These calculated values have been blurred a little, so none is exact.

The approximate r2SCAN (VASP, on a learned potential's structure, cutoff ev: 450, mesh ang: 32, semicore: True) functional places the GB segregation energy E_seg per defect for the O-doped Ru (11-22) GB (interstitial site 3) at about -0.50 eV.
Method: approximate r2SCAN+rVV10 with HSE06 band edges; property: Schottky barrier Φp; structure: Rb2S5 (001) [P212121] covered by LaPd3 (100) [Pm-3m] (remark: this method failed a lab check: a barrier's change between two metals on one substrate); value: about 1.41 eV.
The ε(2+/+) − Ev obtained with approximate r2SCAN meta-GGA for the complex formed by a Sr-for-Hf substitution and a Ta-for-Hf substitution in baddeleyite-type hafnium oxide (remark: the host may rearrange around Sr_Hf–Ta_Hf(+2); the host may rearrange around Sr_Hf–Ta_Hf(+1)) is about -0.26 eV.
Result for the Ti host with In solute at T = 750 K, approximate r2SCAN meta-GGA level, segregation energy at the most favorable site: about -0.21 eV.
The approximate r2SCAN+rVV10 with HSE06 band edges number for the barrier height for holes going from PbCl2 to Ba2SnO4 of Pnma PbCl2(100) on I4/mmm Ba2SnO4(001) is about -0.4 eV.
Approximate r2SCAN meta-GGA puts the association energy for (Mg_In–V_P)^{2+} formed from Mg_In^{-} + V_P^{3+} (> 0 is attractive) for the complex formed by a Mg-for-In substitution and a P vacancy in zinc-blende indium phosphide at about 0.9 eV.
Our approximate HSE06 + spin-orbit coupling estimate of the barrier height for holes going from In0.8125Al0.1875As0.375P0.625 to In0.4375Al0.5Ga0.0625As for In0.8125Al0.1875As0.375P0.625/In0.4375Al0.5Ga0.0625As on InP(110) is -0.15 eV.
Density functional theory with approximate r2SCAN+rVV10 with HSE06 band edges puts the Schottky barrier Φn for the Sn (100)–fluorite-type PbF2 (111) interface at 1.75 eV.
